Learned estimates of DFT results for real and hypothetical materials (not first-principles results):

With ML-r2SCAN, we obtain for a dilute Sb solute in Zr (P63/mmc) a heat of solution from its element of -1.5 eV.